Predictions of a model fitted to DFT for possibly hypothetical materials (not first-principles results):

ML-r2SCAN with HSE06 band edges run on Mg3SnMo3SF26 in P2, interstitial B, in the growth that favours it most (remark: further charges may be stable) finished: formation energy with Fermi level in mid gap = 1.38 eV
an ML model of the study of a defect (r2SCAN, against HSE06's band edges) run on YVO4 in I41/a, I on Y's site (remark: further charges may be stable) finished: defect's formation energy in mid-gap, under the growth that favours it = 3.32 eV
an ML model of the study of a defect (r2SCAN+rVV10, against HSE06's band edges) run on InSb in P6₃mc, #186, Fe_In (remark: further charges may be stable) finished: defect's formation energy in mid-gap, under the growth that favours it = 1.27 eV
ML-r2SCAN+rVV10 with HSE06 band edges run on YSc2In3S6 in C2/m, Sc vacancy, in the growth that favours it most (remark: further charges may be stable) finished: formation energy with Fermi level in mid gap = -0.33 eV
ML-r2SCAN+rVV10 with HSE06 band edges run on MgBaLiKP₂ in Pmma, #51, Ag_Mg, in the growth that favours it most (remark: further charges may be stable) finished: formation energy with Fermi level in mid gap = 0.86 eV
ML-r2SCAN with HSE06 band edges run on NiGa3As2Se2 in Amm2, As on Se's site, in the growth that favours it most (remark: further charges may be stable) finished: formation energy with Fermi level in mid gap = 0.33 eV
an ML model of the study of a defect (r2SCAN+rVV10, against HSE06's band edges, with one trapped carrier's self-interaction removed) run on ordered CdTe₀.₇₅Se₀.₂₅ in Pmm2, #25, Cu_Cd (remark: further charges may be stable) finished: defect's formation energy in mid-gap, under the growth that favours it = 0.43 eV
ML-r2SCAN with HSE06 band edges run on MgGe₂O₅ in Pbam, #55, C_Ge, in the growth that favours it most (remark: further charges may be stable) finished: formation energy with Fermi level in mid gap = 2.36 eV
ML-r2SCAN with HSE06 band edges run on BiNiSc in F-43m, #216, Hᵢ, in the growth that favours it most (remark: further charges may be stable) finished: formation energy with Fermi level in mid gap = 1.53 eV
ML-r2SCAN with HSE06 band edges run on Al₅Y₃O₁₂ in Ia-3d, #230, Zr_Y, in the growth that favours it most (remark: further charges may be stable) finished: formation energy with Fermi level in mid gap = -0.96 eV
an ML model of the study of a defect (r2SCAN, against HSE06's band edges) run on CuCd2GaTe4 in I-4, Li on Cd's site (remark: further charges may be stable) finished: defect's formation energy in mid-gap, under the growth that favours it = 0.03 eV
ML-r2SCAN with HSE06 band edges run on BaTeO3 in P21/m, interstitial Ba, in the growth that favours it most (remark: further charges may be stable) finished: formation energy with Fermi level in mid gap = 3.22 eV
ML-r2SCAN with HSE06 band edges run on LiAlCr4S8 in F-43m, S on Al's site, in the growth that favours it most (remark: further charges may be stable) finished: formation energy with Fermi level in mid gap = 2.23 eV
ML-r2SCAN with HSE06 band edges run on La₂O₂S in P-3m1, #164, Oᵢ, in the growth that favours it most (remark: further charges may be stable) finished: formation energy with Fermi level in mid gap = 0.66 eV
an ML model of the study of a defect (r2SCAN, against HSE06's band edges, with one trapped carrier's self-interaction removed) run on CuTmO₂ in P6₃/mmc, #194, Mg_Tm (remark: further charges may be stable) finished: defect's formation energy in mid-gap, under the growth that favours it = -0.16 eV
ML-r2SCAN with HSE06 band edges run on ordered Ge₀.₁₈₇₅Si₀.₈₁₂₅ in P1, #1, Nb_Ge, in the growth that favours it most (remark: further charges may be stable) finished: formation energy with Fermi level in mid gap = 3.07 eV
ML-r2SCAN with HSE06 band edges run on AlN in P63mc, Si on Al's site, in the growth that favours it most (remark: further charges may be stable) finished: formation energy with Fermi level in mid gap = -0.46 eV
an ML model of the study of a defect (r2SCAN+rVV10, against HSE06's band edges) run on Al2BiP in I-42d, Si on Al's site (remark: further charges may be stable) finished: defect's formation energy in mid-gap, under the growth that favours it = 0.95 eV
ML-r2SCAN with HSE06 band edges run on Ba2SrSb2 in P-3m1, Sb vacancy, in the growth that favours it most (remark: further charges may be stable) finished: formation energy with Fermi level in mid gap = 0.29 eV
ML-r2SCAN with HSE06 band edges run on HfTiO4 in I41/a, Al on Ti's site, in the growth that favours it most (remark: further charges may be stable) finished: formation energy with Fermi level in mid gap = -0.05 eV
ML-r2SCAN+rVV10 with HSE06 band edges run on Al₂BaSe₄ in Immm, #71, Al_Ba, in the growth that favours it most (remark: further charges may be stable) finished: formation energy with Fermi level in mid gap = 1.86 eV
ML-r2SCAN+rVV10 with HSE06 band edges run on CuLa₂AsSe₅ in Cmc2₁, #36, V_Se, in the growth that favours it most (remark: further charges may be stable) finished: formation energy with Fermi level in mid gap = 1.35 eV
ML-r2SCAN with HSE06 band edges run on WSc₂O₆ in Pmn2₁, #31, Nᵢ, in the growth that favours it most (remark: further charges may be stable) finished: formation energy with Fermi level in mid gap = 4.88 eV
an ML model of the study of a defect (r2SCAN, against HSE06's band edges) run on Mn₃GeO₅ in P2₁, #4, Sb_Ge (remark: further charges may be stable) finished: defect's formation energy in mid-gap, under the growth that favours it = 1.49 eV